Surrogate-model predictions

| formula | space group | system | functional | pair binding energy for P_Zn^{3+} + V_Zn^{2-} ⇌ (P_Zn-V_Zn)^{+} (energy released on pairing) [eV] |
|---|---|---|---|---|
| InGaZnO4 | P2/m | P on Zn's site next to a vacancy of Zn, an ordered alloy | ML-HSE06 | 2.57 |